Learned estimates of DFT results for materials that may not exist.

HgZnSe2 in Pna21, Co on Zn's site by ML-DD-RSH-CAM (remark: further charges may be stable) → E(0/+) - E_VBM 0.25 eV
amorphous W45Ni26B29 by ML-r²SCAN (remark: a learned potential made the glass; the modulus is about 15% above a fully relaxed glass's) → Young's modulus of elasticity 247 GPa
alumina in R-3c, rhombohedral, point defect Hf(Al) by ML-DD-RSH-CAM (remark: further charges may be stable) → E(0/+) - E_VBM 8.08 eV
Y15LaCa7Ba3S34 in P-1, triclinic by ML-r2SCAN+rVV10 → bulk modulus 61 GPa
Ag4ZrSr5 in P4/mmm, tetragonal by ML-r²SCAN → Drude plasma energy ħΩ_p 3.25 eV
Na4Fe2Re2SeS9 in P3 by ML-HSE → estimated E_gap 1.87 eV
C2H4O6P2Pb2 in P21/c, (010) surface, from the bulk band edges by ML-HSE → ionization potential (IP) 6.71 eV
Sc on InP(110) by ML-r²SCAN → interface energy -3.61 J m-2
Ti3SiC2 on Ge(110) by ML-r2SCAN with HSE06 band edges (remark: this method failed a lab check) → Schottky barrier Φn 0.49 eV
KTa0.5Nb0.5O3/KNb0.75Sb0.25O3 heterojunction (substrate: LaScO3(001)) by an ML model of a dielectric-dependent hybrid + SOC (remark: this method failed a lab check) → conduction band step from KTa0.5Nb0.5O3 to KNb0.75Sb0.25O3 -0.21 eV
(ZrH4)2SrFe(CZr)6·2H2O in C2/c, monoclinic by ML-HSE → estimated E_gap 0.16 eV
Al in W at 450 K by ML-r²SCAN → Gibbs energy of GB segregation -0.58 eV
Ti2AlAgO6 in P21/m, monoclinic by ML-r²SCAN → electron band mass 3.3 m_0
GaSb/Ga0.5625Al0.4375As0.75Sb0.25 heterojunction (substrate: In0.9375Al0.0625As(001)) by ML-HSE06 + SOC (remark: this method failed a lab check) → conduction band step from GaSb to Ga0.5625Al0.4375As0.75Sb0.25 -0.22 eV
In0.1875Ga0.8125As0.6875Sb0.3125/In0.5Al0.5As0.375P0.625 heterojunction (substrate: GaAs(110)) by ML-HSE06 + SOC (remark: this method failed a lab check) → valence band step from In0.5Al0.5As0.375P0.625 to In0.1875Ga0.8125As0.6875Sb0.3125 1.02 eV
P2O5 in P21/m, O vacancy by ML-r2SCAN with HSE06 band edges (remark: further charges may be stable) → E(0/+) - E_VBM 2.07 eV
SrVMoO6 in P1 by ML-HSE → estimated E_gap 2.48 eV
Mo2CuYO8 in Pc, monoclinic, point defect Va(Y) by ML-HSE (remark: further charges may be stable) → E(0/+) - E_VBM 0.17 eV
a-Ge9Si22Te15Se54 (at.%) by ML-r2SCAN+rVV10 (remark: a learned potential made the glass) → ΔE_form -0.27 eV/atom
Li3Lu8Mg9As12 in P2/m, (10-1) surface by ML-r²SCAN → surface energy σ 0.66 J m-2
AlCu3B7Pt7 in R-3, rhombohedral by ML-GGA-PBEsol → bulk modulus 214 GPa
(20-21) NiFe3Sb4 surface in P63/mmc, hexagonal by ML-r2SCAN+rVV10 → work function Φ 4.63 eV
AgBiCaF6 in P-31c by ML-HSE → high-frequency relative permittivity 2.42
c-boron nitride, point defect C(N) by ML-PBE0 (remark: further charges may be stable) → E(-/0) - E_VBM 1.20 eV